Estimates, from a fitted model

Columns: ML-estimated fundamental gap [electron volts]; ML-estimated polycrystalline Young's modulus [GPa]; ML-estimated thermal conductivity [W/(m K)]; ML-estimated enthalpy of formation ΔH_f [eV/atom]; ML-estimated highest optical mode frequency [cm⁻¹]
Cs$_3$Mn$_{12}$H$_{12}$Br 1.73 61 2.13 -0.23 1200
AgIn2PTe2 0.91 48.8 1.16 -0.30 310
TbKP$_2$S$_6$ [P$\bar{1}$, no. 2] 2.96 35.5 1.02 -1.16 580
Zn$_{0.98}$Cu$_{1.02}$O 1.88 89 4.35 -0.92 530
NiSc$_2$Nd$_2$Se$_7$ 0.58 83 1.09 -1.75 260
K$_3$In$_{0.92}$Fe$_{0.08}$Cl$_6$ 2.97 20.4 1.01 -1.89 290
La$_2$CoTi$_{0.25}$Zr$_{0.75}$O$_6$ 1.92 184 2.21 -3.27 710
LuBr$_3$ 5.25 24.0 1.48 -2.12 210
Ce$_{0.1}$Ba$_{0.9}$Si$_2$ 0.87 68 3.67 -0.50 490
Te$_2$V$_2$S$_9$ 1.06 34.4 1.58 -0.42 480
Ba$_{1.5}$SrIn$_4$Cu$_{1.5}$O$_{12}$ 1.76 135 2.28 -1.97 670
BiInBa$_2$Te$_5$ 1.18 41.6 0.475 -1.07 170
SnInPSe 0.65 51 3.46 -0.39 300
Cs$_3$Bi$_{1.89}$Sb$_{0.11}$Br$_9$ [P$\bar{3}$m1, no. 164] 2.58 17.8 0.234 -1.36 200
CdSnAg$_{0.94}$Cu$_{1.06}$Se$_4$ 0.92 47.3 1.35 -0.41 230
CsPbI$_{2.62}$Br$_{0.38}$ 1.89 17.7 0.233 -1.12 120
Fe$_2$Ca$_2$O$_7$ 0.66 177 3.49 -2.04 680
Sc$_{0.12}$Ga$_{0.88}$N [P6$_3$mc, no. 186] 3.50 239 16.6 -0.85 730
Tl6Pd(TeO5)2 2.03 47.3 1.02 -0.96 660
NaGaP2Se6 2.35 30.3 1.08 -0.53 490
K0.75Rb0.25Cl 8.20 22.7 2.99 -2.26 160
AsS$_{0.96}$Se$_{0.04}$ 2.25 19.0 1.44 -0.17 380
RhBiS 0.48 158 4.90 -0.49 320
Cd0.3Te0.45S0.2Pb0.7Se0.35 0.84 45.3 0.325 -0.47 220